Surrogate-model predictions

Crystal	Method	Remark	Work of separation [J/m²]
PdTe(0001) on top of BeO(112̄0)	ML-estimated r²SCAN+rVV10	this method failed a lab check: work of separation	0.37
NiS(112̄0) on top of LaOF(001)	ML-estimated r²SCAN+rVV10	this method failed a lab check: work of separation	0.66
P4/mbm Ta3B2(111) on P42/mnm IrO2(101)	ML-estimated r²SCAN+rVV10	-	5.29
P4/mmm MnAl(201) on P63/mmc Ta2GaC(0001)	ML-estimated r²SCAN+rVV10	-	4.15
TaC(100) on top of GaO₂H(100)	ML-estimated r²SCAN+rVV10	this method failed a lab check: work of separation	0.6
B₆As(011̄2) on top of KZnF₃(110)	ML-estimated r²SCAN+rVV10	-	1.65
MgPd(100) on top of SrNb₄O₆(001)	ML-estimated r²SCAN+rVV10	-	1.42
Pm-3m RuAl(100) on P6/mmm MgB2(10-10)	ML-estimated r²SCAN+rVV10	-	7.48
Cu₆Sn₅(100) on top of SiO₂(100) [I4̄2d]	ML-estimated r²SCAN+rVV10	this method failed a lab check: work of separation	1.77
Ir₂P(110) on top of CuBSe₂(101)	ML-estimated r²SCAN+rVV10	this method failed a lab check: work of separation	1.98
Cmcm Sr2Ta2O7(010) on Fd-3m Ge(110)	ML-estimated r²SCAN+rVV10	-	0.68
YSe(100) on top of Mo₂N(001)	ML-estimated r²SCAN+rVV10	-	1.92
Fd-3m YPt2(110) on I4/m Zr5Te4(100)	ML-estimated r²SCAN+rVV10	-	1.4
Mo(110) on top of matlockite-structured LaOBr(001)	ML-estimated r²SCAN+rVV10	this method failed a lab check: a work of adhesion's change between two substrates	0.61
PtS₂(0001) on top of LaOS(110)	ML-estimated r²SCAN+rVV10	-	0.51
LuS(100) on top of RbI(100)	ML-estimated r²SCAN+rVV10	this method failed a lab check: work of separation	0.34